crystal & theory & remark & predicted optical band gap Eg from the Tauc plot [eV] \\
\hline
amorphous Ni46Ge42Si12 oxide & ML-r2SCAN with HSE06's shift & a learned potential made the glass; this method failed a lab check & 4.23 \\